Surrogate-model predictions

Formula & Space group & Case & Theory & Remark & Result \\
\hline
monoclinic HfO2 & - & Na_Hf–Sr_Hf pair & ML-estimated HSE06 & shallow levels aren't counted & transition level above valence band (-1/-3) 1.6 eV \\
β-Ga2O3 & C2/m & Ga_i–Li_i pair & ML-estimated HSE06 & shallow levels aren't counted & transition level above valence band (+2/0) 4.13 eV \\
c-Si & - & Pt_Si–Mn_i pair & estimated HSE06 & shallow levels aren't counted & transition level above valence band (+2/+1) 0.04 eV \\
alpha-quartz SiO2 & P3221 & Y on Si's site next to interstitial Na & estimated HSE06 & shallow levels aren't counted & transition level above valence band (0/-2) 7.38 eV \\
CaF2 & Fm-3m & Ge_Ca–In_Ca pair & ML-estimated HSE06 & shallow levels aren't counted & transition level above valence band (+3/+1) 4.42 eV \\
alpha-GaN & - & P_N–Co_i pair & ML-HSE06 & shallow levels aren't counted & transition level above valence band (+2/+1) 1.44 eV \\
wurtzite ZnO & P63mc & In on Zn's site next to interstitial Zn & surrogate HSE06 & shallow levels aren't counted & transition level above valence band (+3/+1) 2.22 eV \\
alpha-Al2O3 & - & Fe_Al–Mg_Al pair & surrogate HSE06 & shallow levels aren't counted & transition level above valence band (+1/0) 0.85 eV \\
ordered Hf0.5Zr0.5O2 & Pc & In_Zr–In_Zr pair, ordered alloy phase & ML-predicted HSE06 & shallow levels aren't counted & transition level above valence band (0/-2) 1.19 eV \\
4H-SiC & - & Cl_Si–K_i pair & estimated HSE06 & shallow levels aren't counted & transition level above valence band (+2/+1) 1.51 eV \\
rutile GeO2 & - & Na_Ge–Fe_i pair & estimated HSE06 & shallow levels aren't counted & transition level above valence band (+1/0) 1.19 eV \\
monoclinic ZrO2 & - & P_Zr–Re_Zr pair & ML-estimated HSE06 & shallow levels aren't counted & transition level above valence band (+3/+2) 2.81 eV \\
zinc-blende ZnSe & - & Y_Zn–Zr_Zn pair & ML-estimated HSE06 & shallow levels aren't counted & transition level above valence band (+2/+1) 1.51 eV \\
beta-Si3N4 & P6_3/m & Ga_Si–V_Si pair & ML-estimated HSE06 & shallow levels aren't counted & transition level above valence band (-2/-3) 2.26 eV \\
zinc-blende GaSb & - & Nb_Ga–N_i pair & surrogate HSE06 & shallow levels aren't counted & transition level above valence band (+1/-1) 0.17 eV \\
wurtzite AlN & P6_3mc & Ga_N–Zr_Al pair & ML-HSE06 & shallow levels aren't counted & transition level above valence band (+3/+2) 1.02 eV \\